These calculated values have been blurred a little, so none is exact.

For PtSn4 on AlGaN2(0001) (remark: this method failed its lab check), the hole Schottky barrier at the approximate r2SCAN with HSE06 band edges level of theory is 2.40 eV.
Within approximate r2SCAN+rVV10 with HSE06 band edges, the conduction band offset (film relative to the substrate) for C2/m In2Ge2O7(010) on P-3c1 Mg4Ta2O9(0001) comes to -2.05 eV.
Our approximate HSE06 estimate of the binding energy (neutral defects, energy released on pairing) for Mg on In's site next to Sn on In's site in bixbyite In2O3 (Ia-3) is 2.08 eV.
Method: approximate r²SCAN; property: band offset shift (In$_{0.25}$Ga$_{0.75}$As − GaAs); structure: the In$_{0.25}$Ga$_{0.75}$As/GaAs(001) heterostructure with an interfacial As atom replaced by P (sheet concentration of 0.78×10¹⁴ atoms/cm²); value: 0.0 eV.
Checked the approximate r²SCAN upper bound on the 3D migration barrier for migration of the Pd interstitial in AlN (aluminum nitride) (#186, wurtzite, neutral charge state) and got 1.51 eV.
The table lists the approximate r²SCAN transition level ε(2+/1+) measured from the VBM for Sn on Si's site next to Te on Si's site in diamond cubic Si (Fd-3m) as 0.38 eV.
At the approximate HSE06 level, the metastable transition level ε(1-/2-) measured down from the CBM for a nearest-neighbor Ge$_{\mathrm{Si}}$–Ge$_{\mathrm{Si}}$ pair in β-silicon nitride (#176) is 2.12 eV.
As for migration of the Hf interstitial in YOF (yttrium oxyfluoride) (#166, rhombohedral, 4+ charge state) (remark: r2SCAN's barrier changed by +0.34 eV from the smaller supercell to the larger, so it may not be converged in the cell's size; In r2SCAN the search met a form with two or more host atoms on other elements' sites, 3.1 eV under the path's top; The lowest form's or the saddle's largest moves, in the smaller cell and then in HSE06, add up to over 0.8 Å, so HSE06's value is less sure), the upper bound on the 3D migration barrier with approximate r²SCAN comes out at 4.9 eV.
If you need the segregation energy relative to the bulk for B for Ge in plane 1 (site 2, with 3 Ti and 1 Si as neighbours) at a contact of amorphous Ti0.62(Si,Ge)0.38 on Si0.5Ge0.5, sample 3, approximate r2SCAN (VASP, relaxed) gives 0.3 eV.
For Ge migration by the interstitial mechanism in ZnS (F-43m, zinc-blende, charge 0), approximate HSE06 gives the 3D migration barrier as 0.98 eV.
Method: approximate r²SCAN; property: bulk-to-interface segregation energy ΔE$_{seg}$ (Si$_{0.75}$Ge$_{0.25}$ bulk reference); structure: the Na interstitial at the interface between the Si layer and the underlying Si$_{0.75}$Ge$_{0.25}$(001) (sheet concentration of 1.66×10¹⁴ atoms/cm²) (remark: the alloy is an ordered stand-in); value: 0.00 eV.
With the approximate HSE06 functional, the binding energy (neutral defects, energy released on pairing) for a nearest-neighbor Sc$_{\mathrm{Si}}$–As$_{\mathrm{Si}}$ pair in 4H-silicon carbide (#186) works out to 2.9 eV.
Approximate HSE06 with spin–orbit coupling segregation energy relative to the bulk for substitutional Se on Si site 19, coordinated by 7 Ti, 1 Ge and 1 Si, in the amorphous layer at the Ti$_{0.50}$(Si,Ge)0.50/Si$_{0.5}$Ge$_{0.5}$ interface (wide sample 2): -1.9 eV.
The approximate dielectric-dependent hybrid with spin–orbit coupling result for the conduction band offset (second layer relative to the first layer) of LaSc$_{0.5}$In$_{0.5}$O$_3$/BaSnO$_3$ (substrate: BaSnO$_3$(001)) (remark: this method failed a lab check: barrier for electrons) is about -3.82 eV.
Our approximate HSE06 estimate of the ΔE (substituting for Si in bulk Si$_{0.25}$Ge$_{0.75}$, relative to the main interface site) for Mg_Ge or Mg_Si at the Ge/Si$_{0.25}$Ge$_{0.75}$(001) heterointerface (sheet concentration of 1.59×10¹⁴ atoms/cm²) (remark: the alloy is an ordered stand-in) is about 0.17 eV.
The table lists the approximate HSE06 transition level ε(0/1-) measured down from the CBM for In on Zn's site next to a vacancy of Zn in zinc-blende ZnSe (F-43m) as about 2.5 eV.
The approximate r²SCAN result for the 3D migration barrier of migration of the Pd interstitial in Sc$_2$O$_3$ (scandium(III) oxide) (#206, bixbyite, 2+ charge state, unpaired electrons: 2) (remark: If the spin changes on the way, to 0 unpaired electrons, the barrier in r2SCAN could be as low as 1.37 eV; If the spin changes on the way, to 0 unpaired electrons, the barrier in HSE06 could be as low as 1.28 eV) is about 2.22 eV.
